A fitted model's guesses for possibly hypothetical materials:

ML-DFT (r2SCAN) predicts that a-Co84Y10B6 (remark: a learned potential made the glass) has a dens. of 7.91 g/cm^3.
ML-r2SCAN+rVV10 gives amorphous Nb58P42 oxynitride with 21% N (remark: a learned potential made the glass) a dens. of 3.93 g/cm^3.
ML-r2SCAN+rVV10 gives amorphous Zr82Hf11Al7 oxide (remark: a learned potential made the glass) a dens. of 5.85 g/cm^3.
ML-r2SCAN+rVV10 gives amorphous Zr48Se52 (remark: a learned potential made the glass) a dens. of 5.91 g/cm^3.